Note: every value here is a machine-learned estimate of the named method's result; none was calculated or measured. Some random noise has been added.

[estimated HSE06] The binding energy (cost of moving the two defects far apart, all species neutral) for a single Ga atom replacing Si directly beside B at an interstitial site in silicon is 1.7 eV.
Estimated total cluster binding energy for a vacant site bordered by one B and two Zn in substitutional positions in silicon (remark: all defects neutral) (estimated HSE06): 3.9 eV.
In estimated HSE06, the trap binding energy (last interstitial only, all species neutral, positive if trapped) associated with the F interstitial added to a monovacancy with two Te substituted in its first shell in Ge is about 1.4 eV.
Entry for the first-neighbour pair formed by a single Na atom replacing Si and the Zr_Si substitutional defect in SiGe (remark: all defects neutral): estimated HSE06 binding energy = about 1.7 eV.
The short answer is that the estimated HSE06 cluster binding energy (isolated neutral vacancy and dopants minus the neutral cluster) for a single C3V defect in germanium is 0.5 eV.
System: a single vanadium interstitial added to a monovacancy with two Sn substituted in its first shell in Ge; functional: estimated HSE06; interstitial binding energy (relative to the existing neutral cluster and a distant neutral interstitial, positive if bound): 2.0 eV.
In estimated HSE06, the binding energy associated with Nb occupying one Si site immediately neighbouring interstitial C in SiGe, ordered as zinc blende (the real alloy is random) (remark: all defects neutral) is about 2.62 eV.
The defect-defect binding energy for germanium with an interstitial Cl atom sitting right next to an interstitial Pd atom (remark: all defects neutral), according to estimated HSE06, is 0.62 eV.
Estimated HSE06 | the Ni interstitial added to the NV cluster in Si (remark: all defects neutral) | incremental interstitial binding energy | about 3.07 eV
The estimated HSE06 number for the capture energy (drop in energy on adding one neutral interstitial to the neutral cluster) of an interstitial Zn atom attached to a vacant site bordered by three In in substitutional positions in Ge is about 2.1 eV.
The capture energy (drop in energy on adding one neutral interstitial to the neutral cluster) that estimated HSE06 assigns to the Ni_i defect added to a dopant-vacancy complex of composition Ge3V in Si is about 3.07 eV.
